crystal  symmetry  system  method  remark  result
amorphous SiO2/HfO2 with an oxide layer of 75% Tm and 25% C  -  -  ML-r²SCAN  a learned potential made the glass; this method failed a lab check; the HfO2 is largely crystalline  shift in threshold voltage -0.292 V
UB6O12  #7  (100) facet, from the bulk band edges  ML-HSE06  -  VBM depth below vacuum 9.17 eV
HfCu13Si2Ni  #107  -  ML-r²SCAN  -  shear modulus G 57 GPa
Ta4BeSi  #97  -  ML-r²SCAN+rVV10  -  formation energy per atom -0.45 eV atom⁻¹
Al2RuO5  #63  -  ML-HSE06, on the structure from r²SCAN  -  high-frequency dielectric constant (HSE06) 4.66
LiPbGaO4  #74  (110) facet  ML-r²SCAN+rVV10  -  VBM depth below vacuum 6.54 eV
HfMoC2  #194  -  ML-r²SCAN  -  incompressibility 306 GPa
YMg16Si7O31F  #160  -  ML-r²SCAN  -  valence-band hole effective mass 12.7 m_0
monolayer Bi2Se3 on Zn(10-10)  -  -  ML-r²SCAN+rVV10  -  unrelaxed work of adhesion 0.42 J m⁻²
SrInO2  #227  -  ML-r²SCAN  -  shear modulus G 34.6 GPa
ZnHgSn2P4  #82  -  ML-r²SCAN and r²SCAN+rVV10  -  static dielectric constant 15.5
SbSiS3  #162  -  ML-HSE06+D3  -  estimated energy band gap 1.26 eV
TiInCuAu  #216  -  ML-r²SCAN  -  electrical resistivity at 300 K 29.4 μΩ-cm
interface of KxNa1−xTaO3 (x = 0.5) with BaZrxTi1−xO3 (x = 0.5) grown on SrTiO3(001)  -  -  an ML model of a dielectric-dependent hybrid + spin-orbit coupling  this method failed a lab check  valence-band edge of K0.5Na0.5TaO3 above that of BaZr0.5Ti0.5O3 -0.20 eV
CuAl2 (101)/SrPo (100)  -  -  ML-r²SCAN+rVV10 with HSE06 band edges  this method failed a lab check  n-type Schottky barrier 0.81 eV
I4/mcm W2B(001) on Fd-3m ZnAl2O4(111)  -  -  ML-r²SCAN+rVV10 with HSE06 band edges  this method failed a lab check  n-type Schottky barrier 1.84 eV